Surrogate-model predictions

| crystal | symmetry | system | theory | remark | result |
|---|---|---|---|---|---|
| tetragonal rutile tin dioxide | - | P-F pair (P_O–F_i) | surrogate DFT-HSE06 | shallow levels aren't counted | (0/+2) CTL above the VBM 1.84 eV |
| 2H-molybdenum disulfide | P63/mmc, no. 194 | Y-C pair (Y_Mo–C_i) | ML-DFT-HSE06 | - | pair binding energy (positive if bound) for (Y_Mo–C_i) (q = -1) formed from Y_Mo (q = -2) + C_i (q = +1) 1.48 eV |
| diamond cubic Si | Fd-3m | Ge on Si's site next to a vacancy of Si | surrogate DFT-HSE06 | shallow levels aren't counted | (−1/0) CTL above the VBM 0.71 eV |
| zinc-blende silicon carbide | - | Ag-S pair (Ag_C–S_C) | ML-predicted DFT-HSE06 | - | pair binding energy (positive if bound) for (Ag_C–S_C) (q = -1) formed from Ag_C (q = -3) + S_C (q = +2) 2.17 eV |
| boron nitride (BN) | F-43m, no. 216 | Cu in an interstitial position next to vanadium in an interstitial position | surrogate DFT-HSE06 | - | pair binding energy (positive if bound) for Fermi level at the conduction band minimum 1.5 eV |
| monoclinic hafnium oxide | - | Al-Se pair (Al_Hf–Se_O) | surrogate DFT-HSE06 | - | pair binding energy (positive if bound) for (Al_Hf–Se_O) (q = +3) formed from Al_Hf (q = -1) + Se_O (q = +4) 3.54 eV |
| HfZrO4 | Pc | Na on Hf's site next to interstitial Na, an ordered alloy | estimated DFT-HSE06 | - | pair binding energy (positive if bound) for Fermi level in the middle of the gap 1.02 eV |
| cubic zinc sulfide | - | Fe-Mg pair (Fe_Zn–Mg_Zn) | estimated DFT-HSE06 | - | pair binding energy (positive if bound) for neutral defects 0.1 eV |
| magnesium oxide (MgO) | - | C-vacancy pair (C_Mg–V_O) | ML-DFT-HSE06 | shallow levels aren't counted | (0/+2) CTL above the VBM 4.08 eV |
| wurtzite GaN | P63mc | Cl on N's site next to Na on Ga's site | surrogate DFT-HSE06 | - | pair binding energy (positive if bound) for Fermi level at the conduction band minimum 2.21 eV |
| germanium (Ge) | - | Be-vacancy complex (Be_Ge–V_Ge) | ML-predicted DFT-HSE06 | shallow levels aren't counted | (−1/0) CTL above the VBM 0.08 eV |
| monoclinic gallium oxide | - | Na-O pair (Na_i–O_i) | ML-predicted DFT-HSE06 | shallow levels aren't counted | (−1/+1) CTL above the VBM 2.66 eV |